Estimates for ideal, clean interfaces

Task: estimate the ML-r2SCAN+rVV10 result for Fd-3m YIr2(111) on P6/mmm ZrB2(0001).
Answer: work of separation 5.53 J/m²